Surrogate-model predictions

When Al3Sc(111) on NbN(001) (rock salt structure) is calculated with ML-predicted r²SCAN+rVV10 (remark: this method has passed no lab check, and failed one on pairs that react), the work of separation is 1.78 J m⁻².
When P63/mmc Hf(0001) on F-43m ZnSe(110) is calculated with ML-predicted r²SCAN+rVV10 (remark: this method failed a lab check: work of separation), the work of separation is 2.35 J m⁻².